A fitted model's guesses for known or invented materials (not simulated directly).

1. Ag1 As4 Ca2 Cd1 Zn2 (Pmm2): ML-r2SCAN shear modulus 28.0 GPa